Machine-learning estimates for real and hypothetical materials (not first-principles results):

ML-HSE06 run on CdMg2GeN4 (space group Pmn21) finished: estimated band gap E_g = 2.5 eV
ML-GW (G0W0 from r²SCAN) run on LiLuS2 (space group R-3m) finished: estimated band gap E_g = 3.7 eV
ML-HSE06 run on NaNi6In13 (space group I-4m2) finished: estimated band gap E_g = 0.0 eV
ML-GW (G0W0 from r²SCAN) run on Al2Ag2GeS6 (space group C2/m, No. 12) finished: estimated band gap E_g = 2.6 eV
ML-HSE06 run on SmLi3Br6 (space group C2/m, No. 12) (remark: 4f levels left out) finished: estimated band gap E_g = 5.2 eV
ML-HSE06 run on 2,5-dithiobiurea (C2H6N4S2) (space group P3m1, No. 156) finished: estimated band gap E_g = 4.5 eV
ML-HSE06 run on ZrRhMnO5 (space group Cc, No. 9) finished: estimated band gap E_g = 1.7 eV
ML-HSE06 run on OsMnCl6 (space group P2/c) finished: estimated band gap E_g = 1.4 eV
ML-HSE06 run on La12Y3SiHgSe18 (space group C2) finished: estimated band gap E_g = 0.0 eV
ML-HSE06 run on SnAuRbTe3 (space group Ibam, No. 72) finished: estimated band gap E_g = 1.1 eV
ML-HSE06 run on AgGaO5Se (space group C2/c, No. 15) finished: estimated band gap E_g = 2.4 eV
ML-HSE06 run on Na4Zn2SnGe (space group Pm) finished: estimated band gap E_g = 0.0 eV
an ML model of an optimally tuned hybrid with spin-orbit coupling run on Sc2Al2Si3PtO14 (space group P21/m, No. 11) finished: estimated band gap E_g = 5.5 eV
ML-HSE06 run on C40H32N2O4 (space group P-1, No. 2) finished: estimated band gap E_g = 2.8 eV
ML-HSE06 run on CsLi2S3H3 (space group Ccce, No. 68) finished: estimated band gap E_g = 4.5 eV
ML-HSE06 run on ZnY3N (space group Cmcm, No. 63) finished: estimated band gap E_g = 0.0 eV
ML-HSE06 run on MnCuSe2 (space group P1, No. 1) finished: estimated band gap E_g = 0.0 eV
ML-HSEsol run on Ni5SnSb (space group P4/mmm) finished: estimated band gap E_g = 0.0 eV
ML-HSE06 run on SnUTl2Se4 (space group P2/m, No. 10) finished: estimated band gap E_g = 1.2 eV
ML-HSE06 run on BiSn2Li5 (space group P-3m1, No. 164) finished: estimated band gap E_g = 0.0 eV
ML-HSE06 run on CaAgF3 (space group Pnma, No. 62) finished: estimated band gap E_g = 4.3 eV
ML-HSE06 run on MnGa16In7N24 (space group Pm, No. 6) finished: estimated band gap E_g = 1.3 eV
ML-HSE06 run on Ni3Cu2Pu9Rb6O38 (space group P-1, No. 2) finished: estimated band gap E_g = 2.1 eV
ML-HSE06 run on NiTb6Se2 (space group P42/nmc, No. 137) (remark: 4f levels left out) finished: estimated band gap E_g = 0.0 eV
ML-G0W0 with spin-orbit coupling run on AuCoGaZn5Se6N2 (space group P2, No. 3) finished: estimated band gap E_g = 0.8 eV
ML-G0W0 with spin-orbit coupling run on Na3Tl2InO6 (space group C2/m) finished: estimated band gap E_g = 2.5 eV
ML-HSE06 run on Ga2NaCs2H11 (space group R-3m, No. 166) finished: estimated band gap E_g = 5.0 eV
ML-HSE06 run on Ac2NaK3S6 (space group C2/m, No. 12) finished: estimated band gap E_g = 2.5 eV
ML-HSE06 run on SnSrBa2S4 (space group P2/m, No. 10) finished: estimated band gap E_g = 2.3 eV
ML-HSE06 run on ZnCo4Hf3 (space group R-3m, No. 166) finished: estimated band gap E_g = 0.0 eV
ML-HSE06 with spin-orbit coupling run on ScTe3AsS2 (space group C2/c, No. 15) finished: estimated band gap E_g = 0.6 eV
ML-HSE06 run on Al2PtPd2 (space group R-3m, No. 166) finished: estimated band gap E_g = 0.0 eV